formula  space group  system  theory  remark  result
C3VZr2  I4/mmm, no. 139  -  ML-r2SCAN meta-GGA  -  resistivity at 300 K 46.1 μΩ cm
KNaV2O4  C2/m  -  ML-PBEsol+U  without LO-TO splitting  top optical phonon 605 cm⁻¹
Cr2NRu3  P-6m2, no. 187  (20-21) facet  ML-r2SCAN meta-GGA  -  surface energy 2.74 J/m²
Mo  Im-3m  dilute Ga solute  ML-r2SCAN meta-GGA  -  heat of solution from its element -0.22 eV
La0.5Bi0.5Al0.75Sc0.25O3/LaAl0.75Sc0.25O3 on LaAl0.5Ga0.5O3(001)  -  -  an ML model of a dielectric-dependent hybrid with spin–orbit coupling  this method failed a lab check  hole barrier from the first layer into the second 0.40 eV
Mg(0001)/ZrO2-terminated BaZrO3(001)  -  -  ML-r2SCAN+rVV10 with HSE06 band edges  -  electron barrier 0.62 eV
BaSr2Zn4  Immm  -  ML-r2SCAN meta-GGA  -  shear modulus 9.1 GPa
As4Be2GeSi  I-4, no. 82  P on the Si site, in the growth that favours it most  ML-r2SCAN with HSE06 band edges  further charges may be stable  formation energy with Fermi level in mid gap 0.92 eV
aluminum  Fm-3m, no. 225  dilute limit of Sn doping  ML-r2SCAN meta-GGA  -  heat of solution from its element 1.14 eV
amorphous Ta52Ti28Si20 oxide  -  -  ML-r2SCAN meta-GGA  a learned potential made the glass  static dielectric constant 15.8
Er3CuGeS7  P63  Sb on S's site, in the growth that favours it most  ML-r2SCAN+rVV10 with HSE06 band edges  further charges may be stable  formation energy with Fermi level in mid gap 2.24 eV
Al2Cs3P3  P21/m, no. 11  -  ML-r2SCAN+rVV10  -  hole mass 1.79 m_e
C6H13N3O9S2  P-1, no. 2  -  ML-r2SCAN+rVV10  -  mean electron mass 11.9 electron masses
Sr2Ca3Au5O10  P21  -  ML-r2SCAN meta-GGA  without LO-TO splitting  top optical phonon 641 cm⁻¹
CaO12Pu3Ra4  C2/m, no. 12  -  ML-r2SCAN+U  -  estimated band gap 0.94 eV
Os(10-10)/single-layer PtTe2  -  -  ML-r2SCAN+rVV10  -  unrelaxed work of separation 2.29 J/m²
carbon  P63/mmc, no. 194  dilute limit of Ni doping  ML-r2SCAN+rVV10  -  heat of solution from its element 5.54 eV
NaO6VWY  P21, no. 4  (10-1) facet  ML-r2SCAN meta-GGA  -  ionization potential 3.44 eV
TiN(001)/Sr-terminated SrVO3(001)  -  -  ML-r2SCAN+rVV10  this method failed a lab check  work of separation 0.86 J/m²
PtTe3Zn2  Cc, no. 9  -  ML-r2SCAN+rVV10  -  estimated band gap 0.00 eV
Y4CuZn  P21/m  -  ML-r2SCAN meta-GGA  -  plasma frequency 1.90 eV
bcc niobium metal  -  dilute limit of Y doping  ML-r2SCAN meta-GGA  -  heat of solution from its element 1.49 eV
O2Rb2Sr  P-3m1, no. 164  -  ML-r2SCAN meta-GGA  -  bulk modulus 36.4 GPa
LaSe4Sn2  Cmcm, no. 63  -  ML-r2SCAN+rVV10  -  estimated band gap 0.00 eV